Surrogate-model predictions

formula  symmetry  system  functional  result
GaSb  -  Hf_i in the +1 charge state, zinc-blende  ML-estimated r2SCAN  migration energy 1.74 eV
rhombohedral lithium tantalate  R3c, rhombohedral  interstitial vanadium diffusion, rhombohedral, net charge +5  surrogate DFT (r2SCAN)  migration barrier 2.11 eV
orthorhombic Si<sub>2</sub>N<sub>2</sub>O  Cmc2<sub>1</sub>  interstitial vanadium diffusion, singly positive  ML-predicted r²SCAN  migration barrier 0.54 eV
ZnTe  F-43m  Ga on Te moving with a neighbouring V_Te in the +3 charge state, zinc-blende  estimated r2SCAN  hopping barrier for long-range diffusion 1.4 eV
ZnO  -  Si_O with a neighbouring V_O with charge -2, wurtzite  ML-predicted r2SCAN  migration energy 3.02 eV
wurtzite GaN  -  Mn_int, q = +1  estimated r2SCAN  activation energy for migration 1.13 eV
BeO  P63mc  interstitial phosphorus diffusion, wurtzite, charge +5  surrogate r2SCAN  kinetic barrier to long-range diffusion 3.57 eV
Si3N4  P63/m  Mn migration by the interstitial mechanism, β-phase, charge +3  estimated HSE06  migration barrier 0.26 eV
α-Al2O3  -  As_O bound to a nearest-neighbour O vacancy carrying total charge -1  ML-predicted r2SCAN  rate-limiting migration barrier 4.82 eV
rhombohedral LaAlO3  -  Pd on interstitial sites in the 0 charge state  estimated r2SCAN  migration barrier 1.12 eV
Y3Al5O12  Ia-3d  +3 state of interstitial Ru, garnet  ML-estimated r2SCAN  migration enthalpy 1.5 eV
GaP  F-43m  -2 state of Si_Ga bound to a nearest-neighbour Ga vacancy, zinc-blende  ML-estimated r2SCAN  hopping barrier for long-range diffusion 2.55 eV
InGaAs2  -  Hf_int carrying total charge +2, ordered zinc-blende  ML-predicted r2SCAN  migration barrier 1.24 eV
WS2  P63/mmc  Cl atom at an interstitial site with charge -1, bulk 2H  ML-predicted r2SCAN  energy barrier for diffusion (excluding formation) 0.97 eV
monoclinic ZrO2  -  Se on O moving with a neighbouring V_O in charge state +2  surrogate r2SCAN  diffusion barrier 2.49 eV
TiO2  P42/mnm  Zn migration by the vacancy mechanism, rutile, on Ti's site, paired with a vacancy of Ti, charge -6  estimated HSE06  migration enthalpy 1.54 eV
Y2O3  -  Se atom at an interstitial site in the +2 charge state, bixbyite  surrogate r2SCAN  hopping barrier for long-range diffusion 1.58 eV
YOF  R-3m  Fe_Y bound to a nearest-neighbour Y vacancy with charge -4, rhombohedral  surrogate HSE06  rate-limiting migration barrier 2.61 eV
hexagonal La2O3  -  interstitial vanadium diffusion, q = +3  ML-predicted HSE06 hybrid DFT  migration barrier 1.52 eV
CdTe  -  N_Te-V_Te pair [-1], zinc-blende  ML-predicted HSE06  long-range migration barrier 1.94 eV
SiO2  -  interstitial I with charge +1, α-quartz  ML-estimated r2SCAN  migration energy 0.5 eV
Ta  Im-3m  vacancy-assisted Lu on Ta sites (with V_Ta), bcc  estimated r2SCAN  migration barrier 1.07 eV
HfSiO4  I41/amd  N migration by the vacancy mechanism, zircon-type, on O's site, paired with a vacancy of O, charge 0  ML-estimated r2SCAN  migration enthalpy 3.21 eV
InP  -  Al_i in the +3 charge state, zinc-blende  ML-r2SCAN  long-range migration barrier 1.46 eV
Ga2O3  C2/m  Pd migration by the interstitial mechanism, β-phase, charge +2  ML-r2SCAN  diffusion barrier 0.87 eV
rock-salt zirconium mononitride  -  vacancy-mediated vanadium diffusion on the N sublattice  ML-estimated r2SCAN  migration barrier 3.71 eV
Si  Fd-3m  Sn_Si bound to a nearest-neighbour Si vacancy, q = +2, diamond-cubic  ML-predicted r2SCAN  migration enthalpy 1.73 eV
cubic BN  -  -2 state of interstitially diffusing Se  surrogate r2SCAN  long-range migration barrier 3.15 eV
Hf0.5Zr0.5O2 in hafnia's polar orthorhombic form, with Hf and Zr in alternate (001) planes  -  mobile interstitial Ar, q = 0  ML-estimated r2SCAN  kinetic barrier to long-range diffusion 1.5 eV
WSe2  P63/mmc  S_int [-2], bulk 2H  estimated r2SCAN  migration barrier 1.43 eV
GeO2  P42/mnm  Se migration by the interstitial mechanism, rutile, charge +1  estimated r2SCAN  migration barrier 0.87 eV
polar orthorhombic HfO2  -  interstitial N atom [-3]  surrogate r2SCAN  activation energy for migration 1.31 eV